Surrogate-model predictions

[ML-estimated HSE06] 4H-SiC (P63mc), substitutional Be on the Si site adjacent to a vanadium interstitial: binding energy (positive if they attract) (Be_Si(-1) + vanadium_i(+3) → Be_Si–vanadium_i(+2)) = 3.43 eV